# Estimates from a network trained on simulations for possibly hypothetical materials (not simulated directly)

Calculations on NiTa2Pd in No. 99 with ML-r²SCAN yield a least unscreened plasma energy over polarisations of 3.70 eV. Calculations on LaY3Sc4Se12 in Pm with ML-r²SCAN yield a largest shear thickness coupling k2 of 1.1 %.